Ag2VO4 (P-1), at 300 K by ML-r2SCAN → lattice thermal conductivity along the c axis 1.4 W m-1 K-1